Machine-learning estimates, not calculations

Within surrogate r2SCAN+rVV10, the VTc (110)/TiO₂ (110) [P4₂/mnm] interface (remark: this method failed a lab check: work of separation) is found to have a work of separation of 2.23 J/m^2. the NdSb (100)/Ti₃AlC (110) interface was studied in surrogate r2SCAN+rVV10, where its work of separation equals 2.31 J/m^2. the Ti₃O (101̄0)/YbIn (111) interface was studied in surrogate r2SCAN+rVV10, where its work of separation equals 2.61 J/m^2. Ta₂O₅ (111) covered by Pd (001) was studied in surrogate r2SCAN+rVV10 (remark: this method failed a lab check: a work of adhesion's change between two substrates), where its work of separation equals 1.11 J/m^2.